cubic Co2CuGa(331) (Fm-3m, #225) by ML-r2SCAN+rVV10 => E_surf 2.25 J/m²
Zr3Co2 (P4/mbm), (221) surface by ML-DFT (r2SCAN) => E_surf 1.89 J/m²
tetragonal Mg7Ga9(113) (P4/mmm, #123) by ML-DFT (r2SCAN) => E_surf 0.68 J/m²
orthorhombic AlCr15Pt12RhC3(221) (Cmm2, #35) by ML-DFT (r2SCAN) => E_surf 2.08 J/m²